Tl2CuCaF6 [C222] by ML-r2SCAN+U+rVV10 -> electron effective mass 20.9 electron masses
Ni8ReO4(VO4)(SO4)6 [P-4] by ML-HSE06 hybrid DFT -> estimated band gap 3.51 eV
Ba3MgO4 [Cmmm] by ML-r2SCAN+rVV10 -> shear modulus 34.3 GPa
two-layer ScAgP2Te6 by ML-r2SCAN+rVV10 (remark: this method failed a lab check) -> work of separation 0.283 J/m²
MgGe2O5 [P-1] by ML-r2SCAN meta-GGA -> shear modulus 86 GPa
Nd2Dy3Al [P63/mmc] by ML-r2SCAN meta-GGA -> shear modulus 27.1 GPa
amorphous Al94Ba6 oxynitride with 70% N by ML-r2SCAN+rVV10 (remark: a learned potential made the glass) -> Young's modulus 190 GPa
glassy Fe57La12Y31 by ML-r2SCAN meta-GGA (remark: a learned potential made the glass) -> formation energy 0.15 eV/atom
CaHf7Mn7N9 [I4/mmm] by ML-HSE06 hybrid DFT -> estimated band gap 0.00 eV
LaHfTaN3 [P21/m] by ML-r2SCAN meta-GGA -> bulk modulus 218 GPa
Ge0.53Al0.47OxNy glass (N/(N+O) = 0.07) by ML-r2SCAN meta-GGA (remark: a learned potential made the glass) -> estimated gap with tail states 3.25 eV
Ru4P3 [Pnma], (102) face by ML-r2SCAN meta-GGA -> surface energy 1.73 J/m²